Na2LiN3H6 (P42/m)
functional: ML-r²SCAN
electron Fröhlich parameter α_e: 3.71

Al2GeSiS6 (Cc)
functional: ML-r2SCAN+rVV10 and r2SCAN
electron Fröhlich parameter α_e: 1.73

Li3Na21P8S24 (P3m1)
functional: ML-r²SCAN
electron Fröhlich parameter α_e: 3.8

C8H6BrCl3O (P-1)
functional: ML-r²SCAN
electron Fröhlich parameter α_e: 4.0

PbSm2PtO5 (P4/mbm)
functional: ML-r²SCAN
electron Fröhlich parameter α_e: 1.91

BiCa2K3O6 (Fddd)
functional: ML-r²SCAN
electron Fröhlich parameter α_e: 2.28

ScLiSeS (R3m)
functional: ML-r²SCAN
electron Fröhlich parameter α_e: 1.53

Tm2O2(SN2) (P-3m1)
functional: ML-r²SCAN
electron Fröhlich parameter α_e: 2.06

Y2Hf3N6 (C2/m)
functional: ML-r²SCAN
electron Fröhlich parameter α_e: 0.98

OsMg6O8 (Fm-3m)
functional: ML-r²SCAN
electron Fröhlich parameter α_e: 3.8

niobia (Cmcm)
functional: ML-r²SCAN
electron Fröhlich parameter α_e: 2.85

NiTeO3 (I41/amd)
functional: ML-r²SCAN
electron Fröhlich parameter α_e: 2.66

AlLiSi (F-43m)
functional: ML-r²SCAN
electron Fröhlich parameter α_e: 0.142

thallium bismuth disulfide (R-3m)
functional: ML-r2SCAN+rVV10 and r2SCAN
electron Fröhlich parameter α_e: 0.65

ZrTe2O8 (C2)
functional: ML-r²SCAN
electron Fröhlich parameter α_e: 1.91

H3ONiCl3 (Pnma)
functional: ML-r2SCAN+rVV10 and r2SCAN
electron Fröhlich parameter α_e: 6.6

Ba3WO6 (P21/c)
functional: ML-r²SCAN
electron Fröhlich parameter α_e: 3.09

Ca3Sr3Si2Ge2Sb8 (P2)
functional: ML-r²SCAN
electron Fröhlich parameter α_e: 0.51

Ti3Ta3Zr6La5N22 (P21/c)
functional: ML-r²SCAN
electron Fröhlich parameter α_e: 0.96

hydrated lime (Pnma)
functional: ML-r²SCAN
electron Fröhlich parameter α_e: 2.75

SnZrBa2O6 (Fm-3m)
functional: ML-r²SCAN
electron Fröhlich parameter α_e: 1.97

AlMg3Li3P4 (F-43m)
functional: ML-r²SCAN
electron Fröhlich parameter α_e: 0.67

CoMg2Cl5 (P4/nmm)
functional: ML-r²SCAN
electron Fröhlich parameter α_e: 9.0

SnSm2BaO5 (P4/mbm)
functional: ML-r²SCAN
electron Fröhlich parameter α_e: 2.47

ZnSb2F8 (C2/m)
functional: ML-r2SCAN+rVV10 and r2SCAN
electron Fröhlich parameter α_e: 5.4

CdK2Cl4 (Pbam)
functional: ML-r²SCAN
electron Fröhlich parameter α_e: 3.65

Ce2TeS2 (P4/m)
functional: ML-r2SCAN+rVV10 and r2SCAN
electron Fröhlich parameter α_e: 3.02

AuLi3S3 (P213)
functional: ML-r²SCAN
electron Fröhlich parameter α_e: 2.46

Er3AcS6 (P21/m)
functional: ML-r²SCAN
electron Fröhlich parameter α_e: 1.69

Hf7ThO16 (Fm-3m)
functional: ML-r²SCAN
electron Fröhlich parameter α_e: 3.12

C5H8MgSiO4 (P-1)
functional: ML-r2SCAN+rVV10 and r2SCAN
electron Fröhlich parameter α_e: 3.29

Sr2PdAs2S8 (C2/m)
functional: ML-r²SCAN
electron Fröhlich parameter α_e: 2.50